ML-DFT (r2SCAN) gives RuHf [Immm, No. 71] a room-temperature resistivity of 8.4 uOhm cm.
ML-r2SCAN+rVV10 gives amorphous Ti63Si17Y12Ta8 oxide (remark: a learned potential made the glass) a formation energy per atom of -3.29 eV per atom.
ML-hybrid DFT (HSE06) predicts that KMn$_{2}$(PO$_{4}$)$_{3}$ [R$\bar{3}$, No. 148] has a predicted band-gap energy of 2.73 eV.
ML-r2SCAN+rVV10 with HSE06 band edges predicts that Cu$_{2}$CdSnTe$_{4}$(001) [I$\bar{4}$2m] with a LiCl(100) [Fm$\bar{3}$m] overlayer has a valence band step from Cu$_{2}$CdSnTe$_{4}$ to LiCl of -3.34 eV.
ML-DFT (r2SCAN) gives LaTi [Pbcm, No. 57] a predicted band-gap energy of 0.00 eV.
ML-DFT (r2SCAN) gives Zr$_{15}$GeO$_{32}$ [I$\bar{4}$2m, No. 121] (at a temperature of 300 K) a lattice contribution to thermal conductivity in the isotopically pure limit of 2.70 W/(m K).
ML-r2SCAN+rVV10 with HSE06 band edges predicts that an Ir(111) coating on BaO-terminated cubic perovskite-type BaSnO$_{3}$(001) has a barrier height Φ$_{Bn}$ of 0.33 eV.
ML-r2SCAN+rVV10 gives a-Si$_{0.85}$Al$_{0.15}$O$_{0.884}$N$_{0.694}$ (remark: a learned potential made the glass) a material density of 2.76 g cm⁻³.
ML-DFT (r2SCAN) gives a neutral missing S atom in BaSiSeS$_{2}$ [Pnma, No. 62] (S-rich chemical potentials) a formation energy of 2.54 eV.
ML-DFT (r2SCAN) gives SnNb$_{2}$O$_{6}$ [R3m, No. 160] (at a temperature of 300 K) a lattice contribution to thermal conductivity in the isotopically pure limit of 1.39 W/(m K).
ML-r2SCAN+rVV10 with HSE06 band edges predicts that SnSe$_{2}$(0001) [P6$_{3}$/mmc] with a ScF$_{3}$(110) [Pm$\bar{3}$m] overlayer has a valence band step from SnSe$_{2}$ to ScF$_{3}$ of -5.77 eV.
ML-r2SCAN+rVV10 predicts that a film of NbAs(001) [I4$_{1}$md] on Ti$_{5}$Si$_{4}$(100) [P4$_{1}$2$_{1}$2] (remark: this method failed a lab check) has a work of separation W$_{sep}$ of 4.06 J/m2.
ML-r2SCAN with hybrid band edges gives amorphous Hf0.8Ca0.2O1.8 on GaN (remark: a learned potential made the glass; this method failed a lab check) an electron barrier height of 1.95 eV.
ML-DFT (r2SCAN) gives the Yb$_{3}$Ge$_{5}$/ZnO(10$\bar{1}$0) metal-semiconductor junction an energy per unit interface area of -1.63 J/m2.
ML-r2SCAN+rVV10 with HSE06 band edges gives Ia-3 In2O3(100) on P-3m1 CaZn2As2(0001) a valence band step from CaZn$_{2}$As$_{2}$ to In$_{2}$O$_{3}$ of -2.83 eV.
ML-RPBE predicts that the (110) surface of Sm3Ni6Ge2 [Im-3m] has a chlorine adsorption energy calculated with the RPBE functional of -2.67 eV.
ML-DFT (r2SCAN) predicts that a-(Al$_{2}$O$_{3}$)$_{0.701}$(La$_{2}$O$_{3}$)$_{0.168}$(SiO$_{2}$)$_{0.131}$ (remark: a learned potential made the glass) has a formation energy per atom of -3.24 eV per atom.
ML-DFT (r2SCAN) gives a-La$_{0.58}$Al$_{0.42}$O$_{0.543}$N$_{0.638}$ (remark: a learned potential made the glass) a static dielectric constant ε$_{0}$ of 22.9.
ML-GW (G₀W₀@r2SCAN) predicts that ScAl5Te6Se3 [P31] has a predicted band-gap energy of 3.03 eV.
ML-DFT (r2SCAN) predicts that an amorphous SiO$_{2}$/HfO$_{2}$ gate stack with 50% Ce–50% Nb oxide dipole layer (remark: a learned potential made the glass; this method failed a lab check; the HfO2 is largely crystalline) has a threshold voltage shift ΔV$_{th}$ of -0.437 V.
ML-hybrid DFT (HSE06) predicts that DyLuO$_{2}$S [P3m1, No. 156] has an electronic part of the relative permittivity (ε$_{el}$) of 4.59.
ML-r2SCAN+rVV10 with HSE06 band edges predicts that Ca$_{4}$P$_{2}$O(110) [I4/mmm] with a SiSe$_{2}$(010) [Ibam] overlayer has a valence band step from Ca$_{4}$P$_{2}$O to SiSe$_{2}$ of -2.28 eV.
ML-r2SCAN+rVV10 with HSE06 band edges gives a ScPt(111) [Pm$\bar{3}$m]/SrO(100) [Fm$\bar{3}$m] Schottky contact (remark: this method failed a lab check) a barrier height Φ$_{Bn}$ of 1.02 eV.
ML-PBEsol with spin–orbit coupling predicts that MgWIr$_{2}$ [Imm2, No. 44] has a room-temperature resistivity of 15.2 uOhm cm.